Formula; Symmetry; Theory; Result
trigonal Mg₆RhNi₂; P3̄m1, no. 164; ML-r2SCAN; C11 142 GPa
GaSeF; R3m; ML-r2SCAN+rVV10 shifted to the HSE06 gap; refractive index along the c axis at 589 nm 2.1